Surrogate-model predictions

Crystal	Symmetry	System	Functional	Rate-limiting migration barrier [eV]
CdTe	F-43m	Ta_int^+1, zinc-blende	estimated HSE06	1.09